1. NiSi contact on Ge(111): ML-r2SCAN with HSE06 band edges (remark: this method failed a lab check) electron barrier height 0.62 eV
2. Nb3Rh contact on AlGaN2(10-10): ML-r2SCAN with HSE06 band edges (remark: this method failed a lab check) electron barrier height 1.68 eV
3. Ni contact on ZnO(10-10): ML-r2SCAN with HSE06 band edges (remark: this method failed a lab check) electron barrier height 0.24 eV
4. HfZn2 contact on 4H-SiC(0001): ML-r2SCAN with HSE06 band edges (remark: this method failed a lab check) electron barrier height 0.99 eV
5. PtSn on GaSb(001): ML-r2SCAN with HSE06 band edges (remark: this method failed a lab check) electron barrier height 0.39 eV
6. Hf3Rh5 contact on β-Ga2O3(-201): ML-r2SCAN with HSE06 band edges (remark: this method failed a lab check) electron barrier height -0.07 eV
7. YIn contact on CdTe(001): ML-r2SCAN with HSE06 band edges (remark: this method failed a lab check) electron barrier height 0.05 eV
8. YGa6 contact on β-Ga2O3(001): ML-r2SCAN with HSE06 band edges (remark: this method failed a lab check) electron barrier height 0.20 eV
9. Ni2In3 contact on 4H-SiC(0001): ML-r2SCAN with HSE06 band edges (remark: this method failed a lab check) electron barrier height 1.27 eV
10. Li contact on 6H-SiC(0001): ML-r2SCAN with HSE06 band edges (remark: this method failed a lab check) electron barrier height 0.90 eV
11. HfGa3 contact on BP(001): ML-r2SCAN with HSE06 band edges (remark: this method failed a lab check) electron barrier height 0.99 eV
12. ReSi contact on ZnO(0001): ML-r2SCAN with HSE06 band edges (remark: this method failed a lab check) electron barrier height -0.76 eV
13. ScAg on CdTe(001): ML-r2SCAN with HSE06 band edges (remark: this method failed a lab check) electron barrier height 0.16 eV
14. NbPt2 contact on diamond(001): ML-r2SCAN with HSE06 band edges (remark: this method failed a lab check) electron barrier height 4.23 eV
15. PdSb2 contact on Si(001): ML-r2SCAN with HSE06 band edges (remark: this method failed a lab check) electron barrier height 0.66 eV
16. Ti3Cu4 on InAlP2(001): ML-r2SCAN with HSE06 band edges (remark: this method failed a lab check) electron barrier height 0.97 eV
17. PtSn2 contact on c-BN(001): ML-r2SCAN with HSE06 band edges (remark: this method failed a lab check) electron barrier height 3.17 eV
18. TaSn2 on diamond(111): ML-r2SCAN with HSE06 band edges (remark: this method failed a lab check) electron barrier height 4.04 eV
19. Zr3Cu4Si2 contact on Si(110), with interfacial As: ML-r2SCAN with HSE06 band edges (remark: this method failed a lab check) electron barrier height 0.23 eV
20. Ni3B contact on ZnTe(001): ML-r2SCAN with HSE06 band edges (remark: this method failed a lab check) electron barrier height 1.33 eV
21. ScRu on Si(001), with segregated Sb: ML-r2SCAN with HSE06 band edges (remark: this method failed a lab check) electron barrier height 0.25 eV
22. TiGa3 contact on InGaP2(001): ML-r2SCAN with HSE06 band edges (remark: this method failed a lab check) electron barrier height 0.76 eV
23. TiRu contact on CdTe(001): ML-r2SCAN with HSE06 band edges (remark: this method failed a lab check) electron barrier height 0.51 eV
24. HfSn contact on diamond(110): ML-r2SCAN with HSE06 band edges (remark: this method failed a lab check) electron barrier height 4.30 eV